Machine-learning estimates, not calculations

Pnma SrNbO3(010) on F-43m BN(100); estimated r²SCAN+rVV10 (remark: this method failed a lab check: work of separation); work of interfacial separation: 2.39 J/m²
Pd(111) (Fm-3m)/Cu2GeTe3(101) (Imm2) interface; estimated r²SCAN+rVV10; work of interfacial separation: 2.25 J/m²
ScTaO4(110) (P2/c)/PbF2(110) (Fm-3m) interface; estimated r²SCAN+rVV10; work of interfacial separation: 0.75 J/m²
F-43m BN(110) on Pnma MoO3(100); estimated r²SCAN+rVV10; work of interfacial separation: 0.87 J/m²
Sn(100) (I41/amd)/PtP2(110) (Pa-3) interface; estimated r²SCAN+rVV10 (remark: this method failed a lab check: work of separation); work of interfacial separation: 1.73 J/m²
Hf3Al3C5(0001) (P63/mmc)/Ta2Ni(110) (I4/mcm) interface; estimated r²SCAN+rVV10; work of interfacial separation: 3.86 J/m²
Ge(110) (Fd-3m)/Na3OCl(110) (Pm-3m) interface; estimated r²SCAN+rVV10; work of interfacial separation: 0.96 J/m²
Pm-3m YPd3(111) on I4/mcm CuAl2(110); estimated r²SCAN+rVV10; work of interfacial separation: 3.22 J/m²
FeNi3(111) (Pm-3m)/Cu3Al(001) (Pmmn) interface; estimated r²SCAN+rVV10; work of interfacial separation: 4.04 J/m²
In(001) (I4/mmm)/Pt2B(10-10) (P63/mmc) interface; estimated r²SCAN+rVV10; work of interfacial separation: 2.22 J/m²
Pm-3m NbRh3(110) on Pnma HfSi(110); estimated r²SCAN+rVV10; work of interfacial separation: 4.94 J/m²
Rh(111) (Fm-3m)/K2PtS2(011) (Immm) interface; estimated r²SCAN+rVV10 (remark: this method failed a lab check: work of separation); work of interfacial separation: 1.17 J/m²